# Values estimated by a neural network for real and hypothetical materials

With ML-r²SCAN+rVV10, we obtain for K2Ag2ThTe4 (C222) a m<sub>e</sub>* of 0.6 m_0. Calculations on C<sub>16</sub>H<sub>8</sub>Sn<sub>2</sub> (P-1) with ML-r²SCAN+rVV10 yield a m<sub>e</sub>* of 1.6 m_0.